compound & space group & case & functional & H adsorption energy (RPBE) [eV] \\
\hline
Y2Pd & I4/mmm & (001) surface & ML-RPBE & -0.63 \\